Estimated by a model fitted to DFT

{"compound": "Fm-3m Th(110) on R-3 ZnSnF6(11-20)", "method": "ML-predicted r²SCAN+rVV10", "remark": "this method failed a lab check: work of separation", "ideal work of separation [J m⁻²]": 3.64}